{"formula": "amorphous Ti0.66Si0.3Sr0.04O1.35N0.4", "xc": "an ML model of a learned potential", "density [g/cm³]": 3.8}
{"formula": "In0.9375Ga0.0625As/In0.75Al0.25As on InP(001)", "xc": "ML-HSE06 with spin–orbit coupling", "remark": "this method failed a lab check", "valence band lineup (In0.9375Ga0.0625As measured from In0.75Al0.25As) [eV]": 0.2}
{"formula": "Pm-3m BaNbO3(110) on P-3m1 CaMg2N2(10-11)", "xc": "ML-r2SCAN+rVV10", "remark": "this method failed a lab check", "separation work [J m⁻²]": 0.9}
{"formula": "monolayer GeS on NiAl(110)", "xc": "ML-r2SCAN+rVV10", "ideal work of separation (unrelaxed) [J m⁻²]": 1.3}
{"formula": "Cd4NaBiAs4", "sg": "P2/m", "xc": "ML-r2SCAN+rVV10", "estimated energy gap [eV]": 0.1}
{"formula": "Fe4PtSi2", "sg": "R-3m", "xc": "ML-HSE06 hybrid DFT", "estimated energy gap [eV]": 0.0}
{"formula": "Sc8VCo8Sb7", "sg": "Pnma", "case": "(100) surface", "xc": "ML-r2SCAN meta-GGA", "electron work function [eV]": 3.6}
{"formula": "cubic SrMg (110)/α-GaGeTe (0001) interface", "xc": "ML-r2SCAN+rVV10 with HSE06 band edges", "remark": "this method failed a lab check", "barrier height ΦBn [eV]": 0.3}
{"formula": "crystalline TiZrN2/amorphous HfSiO4", "xc": "ML-r2SCAN meta-GGA", "remark": "a learned potential made the glass; this method failed a lab check", "EWF [eV]": 3.8}
{"formula": "HgLiKO2", "sg": "Pn-3m", "xc": "ML-r2SCAN+rVV10", "formation enthalpy [eV/atom]": -1.3}
{"formula": "amorphous Se67Ge33", "xc": "ML-r2SCAN+D3", "remark": "a learned potential made the glass", "energy of formation [eV/atom]": -0.2}
{"formula": "tetragonal PbTiO3 (100) covered by tetragonal CuAlS2 (101)", "xc": "ML-r2SCAN+rVV10 with HSE06 band edges", "valence band lineup (CuAlS2 measured from PbTiO3) [eV]": 1.5}
{"formula": "CrOBr", "sg": "Pmmn", "case": "(001) surface", "xc": "ML-r2SCAN+U+rVV10", "ionization potential (IP) [eV]": 6.4}
{"formula": "Si0.75Ge0.125Sn0.125/In0.0625Ga0.9375As0.875Sb0.125 on Si(001)", "xc": "ML-HSE06 with spin–orbit coupling", "remark": "this method failed a lab check", "valence band lineup (Si0.75Ge0.125Sn0.125 measured from In0.0625Ga0.9375As0.875Sb0.125) [eV]": -0.1}
{"formula": "Rb3BiO4", "sg": "P2/c", "xc": "ML-r2SCAN meta-GGA", "electronic dielectric constant": 3.4}
{"formula": "Al2Zn4Ti3", "sg": "C222", "xc": "ML-r2SCAN meta-GGA", "formation enthalpy [eV/atom]": -0.3}